Learned estimates of DFT results for known or invented materials (not first-principles results).

Cu3SnO4 (Cm) / ML-r²SCAN / shear modulus of elasticity: 23.2 GPa